Ga$_{7}$P$_{7}$O$_{3}$Br$_{3}$ (space group Cm); ML-r²SCAN+rVV10; density 3.94 g/cm³
GaBaO3 (space group Pca21); ML-r2SCAN; density 5.15 g/cm³
Ac2CoO4 (space group Cmce); ML-r²SCAN+U; density 9.03 g/cm³
monoclinic B16Co15Cu (space group Pm); ML-r2SCAN; density 7.54 g/cm³
ZrBeSi (space group P6$_{3}$/mmc); ML-r2SCAN; density 4.88 g/cm³
CaPd$_{9}$Hg$_{2}$ (space group I4/mmm); ML-r2SCAN; density 11.7 g/cm³
Pd(SeO$_{4}$)$_{2}$ (space group C2/m); ML-r²SCAN+rVV10; density 4.36 g/cm³
BaHfMgTiN$_{4}$ (space group Pc); ML-PBEsol; density 6.14 g/cm³
BaCa4B7SbO17 (space group I-4m2); ML-r2SCAN; density 3.54 g/cm³
Tb$_{3}$SiS$_{6}$ (space group R$\bar{3}$); ML-r2SCAN; density 4.86 g/cm³
NaHoCl2F2 (space group C2/c); ML-r²SCAN+rVV10; density 4.50 g/cm³
Mg$_{5}$TaIr$_{6}$ (space group Immm); ML-r2SCAN; density 13.5 g/cm³